Machine-learning estimates, not calculations

{"formula": "Ga2O3", "sg": "C2/m", "case": "Ga-site Re with an adjacent Ga vacancy, q = +1, β-phase", "xc": "ML-predicted HSE06", "diffusion barrier [eV]": 3.18}
{"formula": "monoclinic HfO2", "sg": "P21/c", "case": "complex of Ca replacing a Hf atom and a Co atom at an interstitial site", "xc": "surrogate HSE06", "energy gain upon Ca_Hf(-2) + Co_i(+2) → Ca_Hf–Co_i(0) [eV]": 1.42}
{"formula": "α-Al2O3", "case": "nearest-neighbor pair of substitutional La on the Al sublattice and Ga in place of one Al atom", "xc": "estimated HSE06", "remark": "shallow levels aren't counted", "transition level for +1/0 relative to the VBM [eV]": 0.87}
{"formula": "4H-SiC", "case": "extra K atom between lattice sites paired with the Be_i defect at nearest-neighbour distance", "xc": "ML-HSE06", "defect-pair binding energy for Be_i(0) + K_i(+1) → Be_i–K_i(+1) [eV]": 0.47}
{"formula": "monoclinic ZrO2", "sg": "P21/c", "case": "Zr replacing an O atom beside N at an O site", "xc": "ML-HSE06", "binding energy for E_F pinned at the conduction band's bottom [eV]": 0}
{"formula": "cubic GaAs", "case": "nearest-neighbour configuration of the O_As substitutional defect and O at an interstitial site", "xc": "ML-predicted HSE06", "binding energy with the Fermi level at the valence band's top [eV]": 0.86}